Properties predicted by machine learning for materials that may not exist

1. a-Hf₃₃.₆₁La₃.₄Al₀.₇₆O₃₉.₈₃N₂₂.₄₁: ML-r2SCAN+rVV10 (remark: a learned potential made the glass) elastic modulus (E) 151 GPa
2. bilayer ZrO2: ML-r2SCAN+rVV10 (remark: this method failed a lab check) work of adhesion (Wad) 0.399 J/m^2
3. WSe₂ (P6₃/mmc, #194), antimony atom occupying a selenium lattice site, in the growth that favours it most: ML-r2SCAN+rVV10 with HSE06 band edges (remark: further charges may be stable) formation energy (EF = Eg/2) 0.76 eV
4. HfNbB₂ (Amm2, #38): ML-r²SCAN elastic shear modulus 186 GPa
5. Sb₃AsTe₃ (R3m, #160): ML-r2SCAN+rVV10 estimated band gap 0.00 eV
6. TbS2 (P21/c): ML-r²SCAN average electron effective mass 0.35 m₀
7. KBaYSi2O7 (P21/c): ML-r²SCAN bulk elastic modulus 88 GPa
8. YNi3 on InGaP2(110): ML-r²SCAN interface energy E_int -0.68 J/m^2
9. junction between Ga₀.₃₇₅In₀.₆₂₅As and In₀.₃₇₅Al₀.₆₂₅As₀.₈₁₂₅Sb₀.₁₈₇₅, coherently strained to (001)-oriented InP: ML-HSE06+SOC (remark: this method failed a lab check) valence band discontinuity ΔEv (positive if higher in In₀.₆₂₅Ga₀.₃₇₅As) 0.09 eV
10. (010) AgC₄PN₄F₂ surface (Pbcm, #57), from the bulk band edges: ML-r²SCAN ionisation energy 7.28 eV
11. Ca₃CrO₆ (P2₁/c, #14): ML-r²SCAN electronic dielectric permittivity εel (r2SCAN meta-GGA) 6.59
12. NiRh₄Al₃ (P4/mmm, #123): ML-r²SCAN plasma energy 3.52 eV
13. TiVBa2 (Pmmn): ML-r²SCAN elastic shear modulus 7.8 GPa
14. (102) Ca₂OTe surface (P4/nmm, #129): ML-r²SCAN ionisation energy 4.09 eV
15. Hf3VC2As2 (P3m1): ML-r²SCAN plasma energy 3.06 eV
16. LaAuZn5 (P4/mmm): ML-r²SCAN plasma energy 5.15 eV